Estimates for ideal, clean interfaces

At the estimated r²SCAN+rVV10 level, the hexagonal PbI2(0001)/cubic ScF3(110) interface shows a work of separation of 0.17 J/m². At the estimated r²SCAN+rVV10 level, Ir(111) on Si2N2O(010) (sinoite structure) (remark: this method failed its lab check) shows a work of separation of 2.32 J/m². At the estimated r²SCAN+rVV10 level, the tetragonal TiAlN2(110) [rock salt (100)]/orthorhombic BaMgF4(010) interface (remark: this method failed a lab check: work of separation) shows a work of separation of 0.61 J/m². According to estimated r²SCAN+rVV10, the orthorhombic Y4C5(100)/orthorhombic ZnCl2(100) interface (remark: this method failed a lab check: work of separation) has a work of separation of 1.45 J/m². According to estimated r²SCAN+rVV10, P-3m1 PdTe2(0001) on P6/mmm TaB2(0001) has a work of separation of 2.6 J/m². At the estimated r²SCAN+rVV10 level, the cubic Ac(111)/cubic ZrIr3(110) interface shows a work of separation of 4.21 J/m². At the estimated r²SCAN+rVV10 level, P63/mmc SrAgP(10-10) on Fm-3m GeTe(100) shows a work of separation of 0.74 J/m². According to estimated r²SCAN+rVV10, the cubic Co2MnGa(110)/cubic Ir(110) interface has a work of separation of 5.33 J/m². At the estimated r²SCAN+rVV10 level, the orthorhombic Y3Ge5(010)/orthorhombic BaH2(011) interface (remark: this method failed a lab check: work of separation) shows a work of separation of 1.22 J/m². At the estimated r²SCAN+rVV10 level, the orthorhombic ZrSi2(010)/cubic Yb(100) interface shows a work of separation of 2.85 J/m². According to estimated r²SCAN+rVV10, the cubic Ba3SnO(111)/tetragonal NbAs(103) interface has a work of separation of 1.66 J/m². At the estimated r²SCAN+rVV10 level, the cubic SrPd2(100)/cubic Co2MnAl(110) interface shows a work of separation of 2.77 J/m². At the estimated r²SCAN+rVV10 level, the tetragonal PtS(100)/rhombohedral RbHoSe2(0001) interface shows a work of separation of 0.76 J/m². At the estimated r²SCAN+rVV10 level, Pm-3m HfIr3(100) on Fm-3m CoSi2(110) shows a work of separation of 5.09 J/m². At the estimated r²SCAN+rVV10 level, the trigonal Sc2C(10-10)/tetragonal CuInSe2(101) interface (remark: this method failed a lab check: work of separation) shows a work of separation of 2.24 J/m².